a-S-Sb-Ge (13 at.% Sb and 8 at.% Ge, balance S) was studied in ML-r2SCAN with HSE06's shift (remark: a learned potential made the glass; this method failed a lab check), where its predicted Tauc optical gap equals 2.07 eV. Within ML-r2SCAN with HSE06 band edges, CoIn2 in contact with GaN(0001) (remark: this method failed a lab check) is found to have an n-type Schottky barrier height of 0.61 eV.